Approximate values from a learned model for materials that may not exist

Task: estimate the ML-r2SCAN+U result for triclinic CaMnTi2O6 (P-1) (remark: without LO-TO splitting).
Answer: highest Γ-point phonon frequency 734 1/cm

Task: estimate the ML-r2SCAN and r2SCAN+rVV10 result for La2Y2Ta3Ag9Te15Se3 (P2/c).
Answer: low-frequency dielectric constant 14

Task: estimate the ML-r2SCAN+U result for triclinic CoTe6O13 (P-1) (remark: without LO-TO splitting).
Answer: highest Γ-point phonon frequency 786 1/cm

Q: What does ML-r2SCAN+rVV10, without spin-orbit coupling, over all directions give for tetragonal CdClF (P4/nmm)?
A: The electron band mass is 0.4 m_0.

Task: estimate the ML-r2SCAN+U result for orthorhombic Ho8Cr7O28(NO4) (I222) (remark: 4f levels left out).
Answer: estimated E_g 0.4 eV

Q: What does ML-r2SCAN with HSE06's shift give for a-Si0.63Na0.17Al0.12Ta0.08O1.725 (remark: a learned potential made the glass; this method failed a lab check)?
A: The estimated Tauc gap energy E_T is 5.8 eV.

Q: What does ML-HSE06 with spin–orbit coupling give for In0.5625Ga0.4375As/MgS0.375Se0.625 on InAs(001) (remark: this method failed a lab check)?
A: The valence-band edge of In0.5625Ga0.4375As above that of MgS0.375Se0.625 is 1.8 eV.

Task: estimate the ML-r²SCAN result for the (001) face of monoclinic La3In4Ga7 (C2/m).
Answer: surface formation energy 0.7 J m⁻²

Task: estimate the ML-r2SCAN with HSE06 band edges result for O_Se in monoclinic FeSbSe (P21/c) (under the most favorable growth conditions for the defect) (remark: further charges may be stable).
Answer: energy of defect formation with the Fermi level at the gap centre 2.0 eV

Task: estimate the ML-r²SCAN result for amorphous Ta53As34La13 oxynitride with 27% N (remark: a learned potential made the glass).
Answer: energy of formation (E_form) -2.2 eV/atom

Task: estimate the ML-r²SCAN result for orthorhombic Ru3Ga2Sn (Cmmm).
Answer: K_0 215 GPa

Task: estimate the ML-HSE result for amorphous Si66Al22Y12 oxynitride with 22% N (remark: a learned potential made the glass).
Answer: estimated electronic band gap taking tail states into account 4.8 eV

Q: What does ML-r²SCAN give for Al4Si3O12 (P-1)?
A: The electronic part of the relative permittivity at the r²SCAN level is 3.0.

Task: estimate the ML-DD-RSH-CAM result for N_O in cubic Sr2CoTaO6 (Fm-3m) (remark: further charges may be stable).
Answer: (0/-) level relative to the valence band maximum 2.7 eV

Task: estimate the ML-r2SCAN, quasi-harmonic to first order result for tetragonal CdCu2Ni4Pd7 (P4/mmm).
Answer: r2SCAN-calculated average linear thermal expansivity at T = 300 K 14 10⁻⁶/K

Q: What does ML-r2SCAN+rVV10 with HSE06 band edges give for P63/mmc Ti2AlN(0001) on P42/mnm MnF2(100) (remark: this method failed a lab check)?
A: The n-SBH is 2.1 eV.

Task: estimate the ML-r2SCAN+D3 result for a-Al9Se49Si15Te27 (remark: a learned potential made the glass).
Answer: energy of formation (E_form) -0.3 eV/atom

Q: What does ML-HSE06 with spin–orbit coupling give for Al0.125Ga0.875P/Al0.6875Ga0.3125As0.1875P0.8125 on InP(001) (remark: this method failed a lab check)?
A: The valence-band edge of Al0.125Ga0.875P above that of Al0.6875Ga0.3125As0.1875P0.8125 is 0.3 eV.

Task: estimate the ML-r²SCAN result for amorphous Zn77Sb14Sn5Ga4 oxide (remark: a learned potential made the glass).
Answer: DC dielectric constant 14

Q: What does ML-r2SCAN with HSE06's shift give for a-As14Sb17Se69 (remark: a learned potential made the glass; this method failed a lab check)?
A: The estimated Tauc gap energy E_T is 1.3 eV.

Q: What does ML-r²SCAN give for ZnBiSbP2Pt7 (P-3m1)?
A: The G-modulus is 39 GPa.

Task: estimate the ML-r²SCAN result for tetragonal NdPt2Si2 (P4/nmm).
Answer: G-modulus 55 GPa

Q: What does ML-r2SCAN and r2SCAN+rVV10 give for tetragonal HgZnTe2 (P-4m2)?
A: The electronic dielectric constant is 10.

Q: What does ML-r²SCAN give for a dilute Ir solute in In (I4/mmm)?
A: The enthalpy of dissolution of the solute from its elemental form is 0.8 eV.

Q: What does ML-r2SCAN and r2SCAN+rVV10 give for RbLi2VS4 (P4/nbm)?
A: The electronic dielectric constant is 4.0.

Task: estimate the ML-r²SCAN result for orthorhombic MgTaIr2 (Pmmm).
Answer: bulk resistivity at room temperature 14 μΩ cm

Task: estimate the ML-r²SCAN result for orthorhombic Sc2GeAs2O9 (Cmcm).
Answer: effective hole mass 3.2 m_0

Task: estimate the ML-RPBE result for the (101) face of tetragonal Ti4Nb3Zn9 (P4/mmm).
Answer: adsorption energy of atomic oxygen at the GGA-RPBE level -2.3 eV

Q: What does ML-r²SCAN give for a-Si0.96Sr0.04OxNy (N/(N+O) = 0.3) (remark: a learned potential made the glass)?
A: The energy of formation (E_form) is -2.3 eV/atom.

Task: estimate the ML-HSE result for monoclinic Rb2Na6Cr2O11 (C2/m).
Answer: electronic dielectric constant 2.6

Q: What does an ML model of the study of adsorption in HSE06+D4 (starting from r2SCAN+rVV10's structures) give for the (100) face of cubic Mg3SrTe4 (P-43m)?
A: The HSE06-D4 E_ad of O is 0.7 eV.

Task: estimate the ML-r2SCAN+rVV10 result for cubic Ir3Ge7(110) on top of cubic La2Hf2O7(110) (remark: this method failed a lab check).
Answer: ideal work of separation 0.9 J m⁻²